Predictions of a model fitted to DFT for known or invented materials.

GaAs in F-43m, H on As's site / ML-r²SCAN with HSE06 band edges (remark: further charges may be stable) / (0/−1) charge transition level above the VBM 0.97 eV
NdNiBi in F-43m, Bi vacancy / ML-hybrid DFT (HSE06) (remark: further charges may be stable; 4f levels left out) / (0/−1) charge transition level above the VBM 0.33 eV
Sc2GaO4 in Pc, N on O's site / ML-DD-RSH-CAM (remark: further charges may be stable) / (0/−1) charge transition level above the VBM 1.27 eV
Zn3TeS2 in Fdd2, no. 43, point defect Te_Zn / ML-r²SCAN+rVV10 with HSE06 band edges (remark: further charges may be stable) / (0/−1) charge transition level above the VBM 1.76 eV